Machine-learning estimates, not calculations

| Compound | Symmetry | System | Functional | Result |
|---|---|---|---|---|
| α-quartz SiO2 | - | substitutional Zr on the Si sublattice beside Ba in place of one Si atom | surrogate HSE06 | binding energy at E_F = the valence band's top 0.84 eV |
| wurtzite GaN | - | Sn substituting for Ga as a nearest neighbour of a single Cu interstitial | ML-predicted HSE06 | pair binding energy at total charge 0 0.83 eV |
| 2H-WSe2 | P63/mmc | nearest-neighbor pair of a Fe_i interstitial and the Se vacancy | ML-estimated HSE06 | binding energy of the pair in charge state +1 1.3 eV |
| periclase (MgO) | - | nearest-neighbor pair of substitutional Sb on the Mg sublattice and an Al atom occupying a Mg site | ML-predicted HSE06 | stabilization energy of the pair in Al_Mg(+1) + Sb_Mg(-1) + 2 e⁻ → Al_Mg–Sb_Mg(-2) 1 eV |
| zinc-blende ZnSe | - | nearest-neighbor pair of In in place of one Zn atom and an Ag_Zn substitution | ML-HSE06 | energy gain upon Ag_Zn(-1) + In_Zn(+1) → Ag_Zn–In_Zn(0) 0.41 eV |
| zinc-blende GaAs | - | complex of Nb replacing a Ga atom and O replacing an As atom | estimated HSE06 | binding energy for all-neutral constituents 0.93 eV |
| θ-Al2O3 | C2/m | one Ta atom in place of a host Al atom and substitutional Li on the Al site side by side | estimated HSE06 | binding energy (positive if they attract) (Li_Al(-1) + Ta_Al(+2) → Li_Al–Ta_Al(+1)) 1.41 eV |
| diamond | - | complex of the Sn_C substitutional defect and one Cl atom in place of a host C atom at nearest-neighbour separation | estimated HSE06 | complex binding energy with E_F at the conduction band's bottom 2.97 eV |
| wurtzite ZnO | - | Mg on Zn's site next to interstitial Fe | ML-predicted HSE06 | binding energy of the pair in charge state +3 -0.01 eV |
| 4H-SiC | - | 1NN complex of the Y-on-Si substitution with one Sr atom in place of a host C atom | surrogate HSE06 | energy lowering upon pairing, Sr_C(-1) + Y_Si(-1) → Sr_C–Y_Si(-2) 0.64 eV |
| cuprite Cu2O | - | complex of a Be atom occupying a Cu site and a Fe_Cu substitution | surrogate HSE06 | binding energy of the +2 complex -0.27 eV |
| tetragonal GeO2 | - | nearest-neighbour configuration of an extra Co atom between lattice sites and substitutional C on the Ge site | ML-HSE06 | binding energy of the complex formed via C_Ge(0) + Co_i(+1) → C_Ge–Co_i(+1) 1.26 eV |